Surrogate-model predictions for possibly hypothetical materials

Compound, Space group, Case, Method, Site-exchange energy for two neighboring atoms [eV]
hexagonal Y4Ga3, "P6/mmm, no. 191", "gallium–yttrium anti-site defect pair, charge: 0", ML-r²SCAN, 2.59
K2Zr(NH2)6, R-3c, "K and Zr on each other's sites, charge: 0", ML-r²SCAN, 3.27
trigonal Hg4ZnTe5, "P3m1, no. 156", "zinc–mercury anti-site defect pair, charge: 0", ML-r2SCAN+rVV10, -0.08
hexagonal CaCdSi3O8, "P6_3, no. 173", "calcium–cadmium anti-site defect pair, charge: 0", ML-r²SCAN, 0.53
Fe3Ga4, C2/m, "Fe and Ga on each other's sites, charge: 0", ML-r²SCAN, 1.07
monoclinic YBiO4, "C2/c, no. 15", "bismuth–yttrium anti-site defect pair, charge: 0", ML-r²SCAN, 1.39
monoclinic RaBiO(BO3), "Pc, no. 7", "radium–bismuth anti-site defect pair, charge: 0", ML-r²SCAN, 0.79
Zn2CdS3, Cc, "Cd and Zn on each other's sites, charge: 0", ML-r2SCAN+rVV10, -0.01
Mg2CrNbN4, P2/m, "Cr and Nb on each other's sites, charge: 0", ML-r²SCAN, -0.46
tetragonal IrSn3, "P4_2/mnm, no. 136", "tin–iridium anti-site defect pair, charge: 0", ML-r²SCAN, 2.80
Mg3Sc2Si3O12, Ia-3d, "Mg and Sc on each other's sites, charge: 0", ML-r²SCAN, 0.95
trigonal HfGa4C4, "P-3m1, no. 164", "gallium–hafnium anti-site defect pair, charge: 0", ML-r²SCAN, 2.99
orthorhombic CaNi2In, "Pmma, no. 51", "indium–nickel anti-site defect pair, charge: 0", ML-r²SCAN, 1.28
trigonal Sr6Y6Al2In3Ge3, "P-3m1, no. 164", "indium–yttrium anti-site defect pair, charge: 0", ML-r²SCAN, 1.56
cubic MnCoRhGe, "F-43m, no. 216", "germanium–rhodium anti-site defect pair, charge: 0", ML-r²SCAN, 1.66
triclinic Cu2VO2(ScO4), "P-1, no. 2", "scandium–vanadium anti-site defect pair, charge: 0", ML-r²SCAN, 2.43
monoclinic MnPtGe, "P2/m, no. 10", "manganese–platinum anti-site defect pair, charge: 0", ML-r²SCAN, 0.62
cubic Y4RhAl, "F-43m, no. 216", "aluminum–rhodium anti-site defect pair, charge: 0", ML-r²SCAN, 1.24
monoclinic Y2VI5, "C2/c, no. 15", "vanadium–yttrium anti-site defect pair, charge: 0", ML-r2SCAN+U, 1.23
cubic NbIrGe, "F-43m, no. 216", "niobium–germanium anti-site defect pair, charge: 0", ML-r²SCAN, 2.90
rhombohedral Bi2Te2Se, "R-3m, no. 166", "bismuth–tellurium anti-site defect pair, charge: 0", ML-r2SCAN+rVV10, 1.57
orthorhombic LaAg5Cd7, "Imm2, no. 44", "silver–lanthanum anti-site defect pair, charge: 0", ML-r²SCAN, 1.33
tetragonal W7Si3, "P4/nmm, no. 129", "tungsten–silicon anti-site defect pair, charge: 0", ML-r²SCAN, 2.06
cubic InSb, "Fm-3m, no. 225", "antimony–indium anti-site defect pair, charge: 0", ML-r2SCAN+rVV10, 0.71
orthorhombic LaCoB4, "Pbam, no. 55", "boron–lanthanum anti-site defect pair, charge: 0", ML-r²SCAN, 8.25
hexagonal U3TiSb5, "P6_3/mcm, no. 193", "uranium–titanium anti-site defect pair, charge: 0", ML-r2SCAN+rVV10, 2.10
orthorhombic FeAuSe2, "Pna2_1, no. 33", "gold–iron anti-site defect pair, charge: 0", ML-r²SCAN, 0.93
orthorhombic Zn2PN3, "Cmc2_1, no. 36", "nitrogen–phosphorus anti-site defect pair, charge: 0", ML-r²SCAN, 8.70
monoclinic Y3WN5, "C2/m, no. 12", "tungsten–yttrium anti-site defect pair, charge: 0", ML-r²SCAN, 3.56
CaCu2V2, I4/mmm, "Cu and V on each other's sites, charge: 0", ML-r²SCAN, 0.68
La5Ga3, I4/mcm, "La and Ga on each other's sites, charge: 0", ML-r²SCAN, 1.75
cubic Cu2ZnAl, "Fm-3m, no. 225", "aluminum–copper anti-site defect pair, charge: 0", ML-r²SCAN, 0.77